# Learned estimates of DFT results for materials that may not exist (not calculations)

Within ML-r2SCAN+rVV10, the (10-14) surface of CsCrTe2 (R-3m) is found to have an E_vac − E_VBM of 3.62 eV.